Estimates for ideal, clean interfaces

Task: estimate the surrogate r²SCAN+rVV10 result for CuAl(11-2) deposited on ErSb(100).
Answer: interfacial work of separation 1.49 J m-2

Task: estimate the surrogate r²SCAN+rVV10 result for Au(111) on a Si-terminated Mo3Si(110) (A15 structure) substrate (remark: this method has passed no lab check, and failed one on pairs that react).
Answer: interfacial work of separation 2.59 J m-2

Q: What does surrogate r²SCAN+rVV10 give for Pm-3m TmTl(110) on Pm-3m LaAlO3(110) (remark: this method failed a lab check: work of separation)?
A: The interfacial work of separation is 2.12 J m-2.

Task: estimate the surrogate r²SCAN+rVV10 result for Imma BaPbO3(121) on Fm-3m NiO(100).
Answer: interfacial work of separation 1.16 J m-2

Q: What does surrogate r²SCAN+rVV10 give for F-43m BN(100) on I4/mmm BaO2(001)?
A: The interfacial work of separation is 2.57 J m-2.

Q: What does surrogate r²SCAN+rVV10 give for Pnma CaSnO3(100) on P31c Si3N4(10-10)?
A: The interfacial work of separation is 3.81 J m-2.

Q: What does surrogate r²SCAN+rVV10 give for ScAl3(100) deposited on RuAl(100)?
A: The interfacial work of separation is 6.84 J m-2.

Task: estimate the surrogate r²SCAN+rVV10 result for CdSnAs2(110) deposited on InGaAs2(100) [zincblende (110)].
Answer: interfacial work of separation 1.43 J m-2

Task: estimate the surrogate r²SCAN+rVV10 result for Ag(100) deposited on Nb5Se4(110).
Answer: interfacial work of separation 1.27 J m-2

Q: What does surrogate r²SCAN+rVV10 give for YNiBi(100) deposited on LuN(100)?
A: The interfacial work of separation is 1.25 J m-2.

Task: estimate the surrogate r²SCAN+rVV10 result for Ra(110) deposited on Cr3Si(110).
Answer: interfacial work of separation 1.85 J m-2

Q: What does surrogate r²SCAN+rVV10 give for Hf3AlN(010) deposited on Hf5Ge3(10-10)?
A: The interfacial work of separation is 4.13 J m-2.

Q: What does surrogate r²SCAN+rVV10 give for Ni3S2(01-12) deposited on PrCd(100)?
A: The interfacial work of separation is 3.41 J m-2.

Task: estimate the surrogate r²SCAN+rVV10 result for I4/mcm Mo2B(101) on P63/mmc Ta2GaC(0001).
Answer: interfacial work of separation 5.48 J m-2

Q: What does surrogate r²SCAN+rVV10 give for C2/m SrBi2O4(100) on Imma SiB3(010)?
A: The interfacial work of separation is 0.98 J m-2.

Q: What does surrogate r²SCAN+rVV10 give for Ti3InN(110) deposited on BaMg2Sb2(0001) (remark: this method failed a lab check: work of separation)?
A: The interfacial work of separation is 2.17 J m-2.

Task: estimate the surrogate r²SCAN+rVV10 result for YTaO4(001) deposited on AlGa3N4(010) [wurtzite (11-20)].
Answer: interfacial work of separation 2.41 J m-2

Q: What does surrogate r²SCAN+rVV10 give for Tc(10-11) deposited on ZnSiO3(100) (remark: this method failed a lab check: work of separation)?
A: The interfacial work of separation is 1.89 J m-2.

Q: What does surrogate r²SCAN+rVV10 give for CoSi(100) deposited on hexagonal GaN(10-10) (remark: this method failed a lab check: work of separation)?
A: The interfacial work of separation is 2.07 J m-2.

Task: estimate the surrogate r²SCAN+rVV10 result for I41/amd Mo2N(001) on P-6m2 WC(11-20).
Answer: interfacial work of separation 3.99 J m-2

Task: estimate the surrogate r²SCAN+rVV10 result for CrB(111) deposited on BaZnOS(010) (remark: this method failed a lab check: work of separation).
Answer: interfacial work of separation 0.93 J m-2

Q: What does surrogate r²SCAN+rVV10 give for NbIr3(110) deposited on YB4(100)?
A: The interfacial work of separation is 4.34 J m-2.

Task: estimate the surrogate r²SCAN+rVV10 result for TiC(100) deposited on Ta3AlC2(0001).
Answer: interfacial work of separation 4.25 J m-2

Task: estimate the surrogate r²SCAN+rVV10 result for Pbam Ru5Si3(100) on Pnma BaBr2(001) (remark: this method failed a lab check: work of separation).
Answer: interfacial work of separation 0.8 J m-2

Q: What does surrogate r²SCAN+rVV10 give for AgInS2(101) deposited on WSe2(0001)?
A: The interfacial work of separation is 0.3 J m-2.

Task: estimate the surrogate r²SCAN+rVV10 result for Ag(111) deposited on Zr3O(10-11).
Answer: interfacial work of separation 2.36 J m-2

Q: What does surrogate r²SCAN+rVV10 give for R-3m PtTe(0001) on Pm-3m ScPd3(110)?
A: The interfacial work of separation is 1.89 J m-2.

Task: estimate the surrogate r²SCAN+rVV10 result for Zr(0001) on a ZnWO4(010) (wolframite structure) substrate (remark: this method failed a lab check: a work of adhesion's change between two substrates).
Answer: interfacial work of separation 2.98 J m-2

Task: estimate the surrogate r²SCAN+rVV10 result for Ni3N(0001) deposited on TlInS2(0001) (remark: this method failed a lab check: work of separation).
Answer: interfacial work of separation 1.01 J m-2

Task: estimate the surrogate r²SCAN+rVV10 result for Cmcm Hf3AlN(010) on Fd-3m Ge(110) (remark: this method failed a lab check: work of separation).
Answer: interfacial work of separation 3.65 J m-2

Task: estimate the surrogate r²SCAN+rVV10 result for Cmcm ScSi(010) on Pm-3m YZn(110).
Answer: interfacial work of separation 2.05 J m-2

Q: What does surrogate r²SCAN+rVV10 give for AgGaSe2(110) deposited on Li2S(111)?
A: The interfacial work of separation is 0.28 J m-2.